Approximate values from a learned model for materials that may not exist.

With ML-HSE06, we obtain for a (110) slab of Ag4CdP12 (space group No. 60) (from the bulk band edges) an ionization energy of 5.22 eV.
With ML-HSE06, we obtain for a (131) slab of Gd2S3 (space group No. 12) (from the bulk band edges) an ionization energy of 6.09 eV.
Calculations on a (110) slab of ordered Ga0.5In0.25Al0.25S (space group No. 121) (from the bulk band edges) with ML-r2SCAN yield an ionization energy of 5.27 eV.
Calculations on a (001) slab of KNdS2 (space group No. 2) (from the bulk band edges) with ML-r2SCAN+rVV10 (remark: 4f levels left out) yield an ionization energy of 3.22 eV.
With ML-HSE06, we obtain for a (10-14) slab of Cu2Mg3S4 (space group No. 166) (from the bulk band edges) an ionization energy of 5.09 eV.
With ML-HSE06, we obtain for the (11-1) surface of YLa3N4 (space group P2/c) (from the bulk band edges) an ionization energy of 3.11 eV.
Calculations on a (101) slab of K5CoO2Se (space group No. 123) (from the bulk band edges) with ML-HSE06 yield an ionization energy of 2.50 eV.
Calculations on the (100) surface of NpOF (space group P4/nmm) (from the bulk band edges) with ML-r2SCAN yield an ionization energy of 2.89 eV.
Calculations on a (010) slab of NbO(PO4) (space group No. 9) (from the bulk band edges) with ML-HSE06 yield an ionization energy of 10.13 eV.
With ML-HSE06, we obtain for a (111) slab of ScTiSbO6 (space group No. 60) (from the bulk band edges) an ionization energy of 8.39 eV.
With ML-r2SCAN, we obtain for a (21-31) slab of CHP (space group No. 160) (from the bulk band edges) an ionization energy of 5.70 eV.
With ML-r2SCAN, we obtain for a (100) slab of Pr3Si6N11 (space group No. 100) (from the bulk band edges) (remark: 4f levels left out) an ionization energy of 4.72 eV.
With ML-r2SCAN+rVV10, we obtain for a (10-1) slab of CaBiAgSe3 (space group No. 11) (from the bulk band edges) an ionization energy of 4.35 eV.
With ML-r2SCAN, we obtain for a (010) slab of YPO4 (space group No. 11) (from the bulk band edges) an ionization energy of 7.84 eV.
With ML-r2SCAN, we obtain for a (001) slab of BaCe2Au2O6 (space group No. 62) (from the bulk band edges) an ionization energy of 4.36 eV.
With ML-HSE06, we obtain for a (112) slab of Sc2GeWO8 (space group No. 65) (from the bulk band edges) an ionization energy of 8.17 eV.